crystal & symmetry & theory & remark & predicted band gap [eV] \\
\hline
Ta$_2$VNi$_6$Ga$_3$ & No. 139 & ML-hybrid DFT (HSE06) & - & 0.00 \\
Sr$_2$CdP$_2$ & No. 36 & ML-hybrid DFT (HSE06) & - & 1.67 \\
Ag$_2$PbHfSe$_4$ & No. 23 & ML-hybrid DFT (HSE06) & - & 1.21 \\
C$_3$F$_8$INO$_2$ & No. 14 & ML-hybrid DFT (HSE06) & - & 4.07 \\
YAgS$_2$ & No. 160 & ML-hybrid DFT (HSE06) & - & 2.80 \\
DyCrO4 & I41/amd & ML-hybrid DFT (HSE06) & 4f levels left out & 1.91 \\
Mn$_3$ICl$_7$ & No. 156 & ML-hybrid DFT (HSE06) & - & 0.04 \\
CaHf3W2N8 & P212121 & ML-hybrid DFT (HSE06) & - & 0.91 \\
Cs$_2$CuBrCl$_3$ & No. 107 & ML-hybrid DFT (HSE06) & - & 1.82 \\
Be2V3Si2O12 & P2/c & ML-G0W0 with spin-orbit coupling & - & 2.18 \\
K$_3$RbSi$_2$Ag$_4$S$_8$ & No. 15 & ML-HSE06 with spin-orbit coupling & - & 2.81 \\
Mg$_6$NiCoO$_8$ & No. 123 & ML-hybrid DFT (HSE06) & - & 4.33 \\
RbTlRe$_4$Tc$_2$I$_{20}$ & No. 1 & ML-hybrid DFT (HSE06) & - & 1.46 \\
PbSnSe$_3$ & No. 62 & ML-hybrid DFT (HSE06) & - & 0.86 \\
ZnCr$_3$Co$_2$S$_8$ & No. 1 & ML-hybrid DFT (HSE06) & - & 1.17 \\
Na3SrNb4O12 & P42mc & ML-hybrid DFT (HSE06) & - & 0.00 \\
MgMnV4O12 & C2 & ML-hybrid DFT (HSE06) & - & 2.79 \\
NiPt$_3$O$_4$ & No. 69 & ML-hybrid DFT (HSE06) & - & 0.60 \\
TlGa$_4$Tb$_3$I$_{16}$ & No. 1 & ML-hybrid DFT (HSE06) & 4f levels left out & 3.26 \\
LaCuSbRh & No. 12 & ML-hybrid DFT (HSE06) & - & 0.00 \\
CsNbWO$_5$F$_2$ & No. 1 & ML-hybrid DFT (HSE06) & - & 4.02 \\
Ga$_3$BC$_3$ & No. 62 & ML-hybrid DFT (HSE06) & - & 1.91 \\
Ti$_{15}$BiO$_{32}$ & No. 1 & ML-PBE0 & - & 2.32 \\
BiZnVO$_5$ & No. 14 & ML-hybrid DFT (HSE06) & - & 4.27 \\
Au$_3$VTe$_4$ & No. 121 & ML-hybrid DFT (HSE06) & - & 0.40 \\
Na$_2$AgIr$_6$Rh$_3$F$_{44}$ & No. 23 & ML-hybrid DFT (HSE06) & - & 1.23 \\
Cs3Ce2ThS6 & C2/m & ML-hybrid DFT (HSE06) & - & 0.00 \\
Ba3Te2O & P-3m1 & ML-hybrid DFT (HSE06) & - & 2.27 \\
MnSc16Ge15O56 & R-3m & ML-hybrid DFT (HSE06) & - & 4.22 \\
KHgPbF$_6$ & No. 149 & ML-hybrid DFT (HSE06) & - & 1.54 \\
BaGeMoPtO$_8$ & No. 2 & ML-hybrid DFT (HSE06) & - & 2.74 \\
C$_{13}$H$_6$F$_4$I$_2$N$_2$S & No. 2 & ML-GW (G₀W₀@HSE06) & - & 4.61 \\